Estimated by a model fitted to DFT

compound, symmetry, system, functional, remark, result
beta-silicon nitride, P6₃/m, complex formed by an oxygen interstitial defect and substitutional strontium on the silicon site, ML-estimated HSE06, shallow levels aren't counted, (+2/+1) double donor level above the valence band 0.11 eV
zinc selenide (ZnSe), -, complex formed by substitutional nitrogen on the selenium site and substitutional molybdenum on the zinc site, ML-estimated HSE06, shallow levels aren't counted, (+1/0) donor level above the valence band 1.2 eV
gallium nitride (GaN), -, complex formed by interstitial gallium and substitutional oxygen on the nitrogen site, estimated HSE06, shallow levels aren't counted, (+2/+1) double donor level above the valence band 2.5 eV
diamond-cubic Ge, Fd-3m, Bi on Ge's site next to Te on Ge's site, ML-HSE06, -, "binding energy of the complex (neutral defects, positive if bound) 0.33 eV"
HfSiO4, I41/amd, "Ga migration by the interstitial mechanism, zircon-type, charge -1", ML-predicted r2SCAN, -, migration barrier 0.51 eV
bixbyite yttrium oxide, Ia-3, "palladium diffusing interstitially, q=+1", ML-estimated r2SCAN, -, migration barrier 0.78 eV
quartz (silica), P3₂21, complex formed by a copper interstitial defect and substitutional phosphorus on the silicon site, ML-HSE06, -, "binding energy of the complex ((P_{Si}–Cuᵢ) (q = +2) from P_{Si} (q = +1) + Cuᵢ (q = +1), positive if bound) -1.29 eV"
diamond cubic Si, Fd-3m, Se on Si's site next to interstitial Cr, ML-predicted HSE06, shallow levels aren't counted, (+2/+1) double donor level above the valence band 0.23 eV